Estimates for ideal, clean interfaces

Task: estimate the ML-r2SCAN+rVV10 result for Im-3m K(111) grown on P63/mmc Be(0001).
Answer: work of separation (WoS) 1.18 J/m2